# Output of a DFT surrogate

When a V_O center in Be7Si2O11 [Pna2_1] (in the growth regime where the defect forms most readily) is calculated with ML-r2SCAN+rVV10 with HSE06 band edges (remark: further charges may be stable), the formation energy with the Fermi level at midgap is 2.18 eV.
When a W_Nb center in Li2TaNbO6 (lithium tantalum niobium oxide) [R3] is calculated with an ML model of the study of a defect (r2SCAN, against HSE06's band edges, with one trapped carrier's self-interaction removed) (remark: further charges may be stable), the ΔE_f of the defect at midgap under optimal growth conditions for its formation is -1.47 eV.
When Mg on Hf's site in ZnHf2O5 [P21/c] (in the growth that favours it most) is calculated with ML-r2SCAN with HSE06 band edges (remark: further charges may be stable), the formation energy with the Fermi level at midgap is 0.20 eV.
When a N_O center in K2CO3 [C2/c] (in the growth regime where the defect forms most readily) is calculated with ML-r2SCAN with HSE06 band edges (remark: further charges may be stable), the formation energy with the Fermi level at midgap is 1.79 eV.
We ran ML-r2SCAN with HSE06 band edges on a vanadium antisite on the Ga site in GaVO4 (gallium vanadium oxide) [I4_1/amd] (in the growth regime where the defect forms most readily) (remark: further charges may be stable) and found that its formation energy with the Fermi level at midgap is 0.07 eV.
When a Sb_Se center in Cu3VSe4 (copper vanadium selenide) [P-43m] (in the growth regime where the defect forms most readily) is calculated with ML-r2SCAN with HSE06 band edges (remark: further charges may be stable), the formation energy with the Fermi level at midgap is 1.24 eV.
When a V_O center in KNaLaNbO5 [P4/nmm] (in the growth regime where the defect forms most readily) is calculated with ML-r2SCAN with HSE06 band edges (remark: further charges may be stable), the formation energy with the Fermi level at midgap is -1.10 eV.
We ran ML-r2SCAN with HSE06 band edges on interstitial H in MgGaF5 [C2221] (in the growth that favours it most) (remark: further charges may be stable) and found that its formation energy with the Fermi level at midgap is 0.35 eV.
When a Fe_Si center in Sn2SiSe6 [C2/c] is calculated with an ML model of the study of a defect (r2SCAN+rVV10, against HSE06's band edges) (remark: further charges may be stable), the ΔE_f of the defect at midgap under optimal growth conditions for its formation is 0.57 eV.
When a Sm_Lu center in Dy2Lu2MoO9 (dysprosium lutetium molybdenum oxide) [Pc] (in the growth regime where the defect forms most readily) is calculated with ML-r2SCAN with HSE06 band edges (remark: further charges may be stable), the formation energy with the Fermi level at midgap is 0.19 eV.
We ran ML-r2SCAN with HSE06 band edges on an Y_Ti center in BaTi2O5 (barium titanium oxide) [Pnma] (in the growth regime where the defect forms most readily) (remark: further charges may be stable) and found that its formation energy with the Fermi level at midgap is 1.59 eV.
We ran ML-r2SCAN+rVV10 with HSE06 band edges on a P_S center in Ag3Bi3NpS8 (silver bismuth neptunium sulfide) [R-3m] (in the growth regime where the defect forms most readily) (remark: further charges may be stable) and found that its formation energy with the Fermi level at midgap is 1.39 eV.
When a Zr_La center in LaY7O12 (lanthanum yttrium oxide) [C2/c] (in the growth regime where the defect forms most readily) is calculated with ML-r2SCAN with HSE06 band edges (remark: further charges may be stable), the formation energy with the Fermi level at midgap is -1.33 eV.
We ran ML-r2SCAN+rVV10 with HSE06 band edges on an Au_Ga center in AgZnGaTe3 (silver zinc gallium telluride) [Cm] (in the growth regime where the defect forms most readily) (remark: further charges may be stable) and found that its formation energy with the Fermi level at midgap is 0.65 eV.
We ran an ML model of the study of a defect (r2SCAN, against HSE06's band edges) on a H_i center in ordered Sn0.5Ge0.5O2 [Cmmm] (remark: further charges may be stable) and found that its ΔE_f of the defect at midgap under optimal growth conditions for its formation is -0.34 eV.
When a La_As center in RhAsP [P2_1] is calculated with an ML model of the study of a defect (r2SCAN, against HSE06's band edges) (remark: further charges may be stable), the ΔE_f of the defect at midgap under optimal growth conditions for its formation is 3.54 eV.